Q: What does ML-DFT (r2SCAN) give for Pd3PtBa4 (#47)?
A: The reflectance (λ = 650 nm) is 46.4 %.

Task: estimate the ML-DFT (r2SCAN) result for TaCu2Pt2 (#12).
Answer: reflectance (λ = 650 nm) 54.7 %

Task: estimate the ML-DFT (r2SCAN) result for YPt3Al2 (#191).
Answer: reflectance (λ = 650 nm) 61.0 %

Q: What does ML-DFT (r2SCAN) give for ScRh3Sn2 (#183)?
A: The reflectance (λ = 650 nm) is 56.1 %.

Q: What does ML-r2SCAN+rVV10 give for La8SbTe3O4 (R-3m)?
A: The reflectance (λ = 650 nm) is 23.8 %.

Task: estimate the ML-DFT (r2SCAN) result for Lu2Hf2Sn2N (#139).
Answer: reflectance (λ = 650 nm) 47.0 %

Task: estimate the ML-DFT (r2SCAN) result for MgHfPd6 (#123).
Answer: reflectance (λ = 650 nm) 51.7 %

Task: estimate the ML-DFT (r2SCAN) result for F2NiPd3Al2 (#156).
Answer: reflectance (λ = 650 nm) 51.9 %

Q: What does ML-DFT (r2SCAN) give for Au3Sr (#12)?
A: The reflectance (λ = 650 nm) is 56.9 %.

Q: What does ML-DFT (r2SCAN) give for Ca7Ag2Sn8Ir2 (#148)?
A: The reflectance (λ = 650 nm) is 51.4 %.

Task: estimate the ML-r2SCAN+rVV10 result for CdZrSe (#63).
Answer: reflectance (λ = 650 nm) 51.0 %

Q: What does ML-DFT (r2SCAN) give for Ca4RuZr (P4/mmm)?
A: The reflectance (λ = 650 nm) is 62.0 %.

Task: estimate the ML-DFT (r2SCAN) result for Sr2Th5Si48B8 (#127).
Answer: reflectance (λ = 650 nm) 49.7 %

Task: estimate the ML-DFT (r2SCAN) result for Sc2Mo2C3 (#12).
Answer: reflectance (λ = 650 nm) 48.0 %

Task: estimate the ML-DFT (r2SCAN) result for Ca2Rh15In2 (#166).
Answer: reflectance (λ = 650 nm) 70.2 %

Q: What does ML-DFT (r2SCAN) give for Zr2Ca2Ga (#65)?
A: The reflectance (λ = 650 nm) is 57.4 %.